Approximate values from a learned model for known or invented materials (not first-principles results):

## a-Si$_{29.5}$Mg$_{10.9}$O$_{38.7}$N$_{20.8}$
ML-r2SCAN with HSE06's shift results
remark: a learned potential made the glass; this method failed a lab check
estimated Tauc gap: 5.33 eV

## a-(Zr$_{0.52}$Hf$_{0.25}$Si$_{0.23}$)O$_2$
ML-r2SCAN with HSE06's shift results
remark: a learned potential made the glass; this method failed a lab check
estimated Tauc gap: 5.35 eV

## amorphous Hf57La32B11 oxide
ML-r2SCAN with HSE06's shift results
remark: a learned potential made the glass; this method failed a lab check
estimated Tauc gap: 5.55 eV

## a-Si$_{26.4}$Sr$_{11.2}$B$_{2.4}$O$_{45}$N$_{15}$
ML-r2SCAN with HSE06's shift results
remark: a learned potential made the glass; this method failed a lab check
estimated Tauc gap: 5.34 eV

## amorphous aluminum-tellurium-sulfur (22 at.% Al, 14 at.% Te and 64 at.% S)
ML-r2SCAN with HSE06's shift results
remark: a learned potential made the glass; this method failed a lab check
estimated Tauc gap: 1.32 eV

## amorphous Ti49Cu33Zr18 oxide
ML-r2SCAN with HSE06's shift results
remark: a learned potential made the glass; this method failed a lab check
estimated Tauc gap: 3.85 eV

## a-Zn-Hf-Ge-O (cation ratio Zn:Hf:Ge = 69:25:6)
ML-r2SCAN with HSE06's shift results
remark: a learned potential made the glass; this method failed a lab check
estimated Tauc gap: 3.34 eV

## amorphous Ta/Sn-doped ZrO$_2$ (4 cation % Ta and 3 cation % Sn)
ML-r2SCAN with HSE06's shift results
remark: a learned potential made the glass; this method failed a lab check
estimated Tauc gap: 4.93 eV

## amorphous Sr23Te34Se43
ML-r2SCAN with HSE06's shift results
remark: a learned potential made the glass; this method failed a lab check
estimated Tauc gap: 1.19 eV

## amorphous germanium-silicon-tellurium-selenium (6 at.% Ge, 8 at.% Si, 47 at.% Te and 39 at.% Se)
ML-r2SCAN with HSE06's shift results
remark: a learned potential made the glass; this method failed a lab check
estimated Tauc gap: 0.87 eV

## a-Si-Sr-Zr-O (cation ratio Si:Sr:Zr = 64:30:6)
ML-r2SCAN with HSE06's shift results
remark: a learned potential made the glass; this method failed a lab check
estimated Tauc gap: 5.96 eV

## a-Si$_{26.3}$Zr$_{6.6}$Ca$_{5.8}$O$_{40.4}$N$_{20.8}$
ML-r2SCAN with HSE06's shift results
remark: a learned potential made the glass; this method failed a lab check
estimated Tauc gap: 4.10 eV

## amorphous Zr65In35 oxynitride with 29% N
ML-r2SCAN with HSE06's shift results
remark: a learned potential made the glass; this method failed a lab check
estimated Tauc gap: 3.03 eV

## a-Hf-Zr-Y-Ti-O (cation ratio Hf:Zr:Y:Ti = 56:23:15:6)
ML-r2SCAN with HSE06's shift results
remark: a learned potential made the glass; this method failed a lab check
estimated Tauc gap: 4.65 eV

## amorphous Ge18S16Se66
ML-r2SCAN with HSE06's shift results
remark: a learned potential made the glass; this method failed a lab check
estimated Tauc gap: 1.83 eV

## amorphous Al44Ge31Si25 oxide
ML-r2SCAN with HSE06's shift results
remark: a learned potential made the glass; this method failed a lab check
estimated Tauc gap: 4.99 eV